{"compound": "ZnGa2Se2S2", "space_group": "P1", "method": "ML-DFT (r2SCAN)", "maximum effective transverse piezoelectric coefficient e_31,f [C/m²]": 0.113}
{"compound": "CeCsSiS4", "space_group": "P21", "method": "ML-r2SCAN+rVV10 and HSE06", "maximum effective transverse piezoelectric coefficient e_31,f [C/m²]": 0.301}
{"compound": "BeCdS2", "space_group": "I-42d", "method": "ML-DFT (r2SCAN)", "maximum effective transverse piezoelectric coefficient e_31,f [C/m²]": 0.206}
{"compound": "Ni3Co4Nb12AsO40", "space_group": "P1", "method": "ML-r2SCAN+U and HSE06", "maximum effective transverse piezoelectric coefficient e_31,f [C/m²]": 1.12}
{"compound": "InBiSe3", "space_group": "R3m", "method": "ML-r2SCAN+rVV10 and r2SCAN", "maximum effective transverse piezoelectric coefficient e_31,f [C/m²]": 2.62}
{"compound": "Sn2HgMgAs4", "space_group": "I-4", "method": "ML-r2SCAN+rVV10 and r2SCAN", "maximum effective transverse piezoelectric coefficient e_31,f [C/m²]": 0.120}
{"compound": "AgB3Se5", "space_group": "Pna21", "method": "ML-DFT (r2SCAN)", "maximum effective transverse piezoelectric coefficient e_31,f [C/m²]": 0.234}
{"compound": "Cd2BeMgS4", "space_group": "Cm", "method": "ML-DFT (r2SCAN)", "maximum effective transverse piezoelectric coefficient e_31,f [C/m²]": 0.348}
{"compound": "Al4GaSb5", "space_group": "Imm2", "method": "ML-r2SCAN+rVV10 and r2SCAN", "maximum effective transverse piezoelectric coefficient e_31,f [C/m²]": 0.104}
{"compound": "Hg3MgSe4", "space_group": "P-43m", "method": "ML-r2SCAN+rVV10 and r2SCAN", "maximum effective transverse piezoelectric coefficient e_31,f [C/m²]": 0.42}
{"compound": "Cd3MgS4", "space_group": "P-43m", "method": "ML-r2SCAN+rVV10 and r2SCAN", "maximum effective transverse piezoelectric coefficient e_31,f [C/m²]": 0.347}
{"compound": "BeSr2As2", "space_group": "Cmc21", "method": "ML-r2SCAN+rVV10 and r2SCAN", "maximum effective transverse piezoelectric coefficient e_31,f [C/m²]": 0.59}
{"compound": "P2C2O9", "space_group": "Cc", "method": "ML-DFT (r2SCAN)", "maximum effective transverse piezoelectric coefficient e_31,f [C/m²]": 0.216}
{"compound": "SnSrP2", "space_group": "I-42d", "method": "ML-r2SCAN+rVV10 and r2SCAN", "maximum effective transverse piezoelectric coefficient e_31,f [C/m²]": 2.35}
{"compound": "Al2Y3AsS6", "space_group": "Cm", "method": "ML-r2SCAN+rVV10 and r2SCAN", "maximum effective transverse piezoelectric coefficient e_31,f [C/m²]": 0.50}
{"compound": "hafnium titanate", "space_group": "P212121", "method": "ML-r2SCAN and HSE06", "maximum effective transverse piezoelectric coefficient e_31,f [C/m²]": 0.60}
{"compound": "NbCu3Te3S", "space_group": "R3m", "method": "ML-DFT (r2SCAN)", "maximum effective transverse piezoelectric coefficient e_31,f [C/m²]": 0.152}
{"compound": "Ca(SeH)2", "space_group": "P212121", "method": "ML-DFT (r2SCAN)", "maximum effective transverse piezoelectric coefficient e_31,f [C/m²]": 0.134}
{"compound": "SnPtO4", "space_group": "I-4m2", "method": "ML-DFT (r2SCAN)", "maximum effective transverse piezoelectric coefficient e_31,f [C/m²]": 0.184}
{"compound": "Ga2Mn3BaB3O12", "space_group": "R32", "method": "ML-r2SCAN+U and HSE06", "maximum effective transverse piezoelectric coefficient e_31,f [C/m²]": 0.64}
{"compound": "Ba2ScInSe5", "space_group": "Cmc21", "method": "ML-r2SCAN+rVV10 and r2SCAN", "maximum effective transverse piezoelectric coefficient e_31,f [C/m²]": 0.248}
{"compound": "MnCu2SiTe2Se2", "space_group": "Fmm2", "method": "ML-r2SCAN+rVV10 and r2SCAN", "maximum effective transverse piezoelectric coefficient e_31,f [C/m²]": 0.116}
{"compound": "BaGaF5", "space_group": "P212121", "method": "ML-DFT (r2SCAN)", "maximum effective transverse piezoelectric coefficient e_31,f [C/m²]": 0.144}
{"compound": "Zn3Sb4O6F6", "space_group": "R3", "method": "ML-r2SCAN+U and HSE06", "maximum effective transverse piezoelectric coefficient e_31,f [C/m²]": 0.45}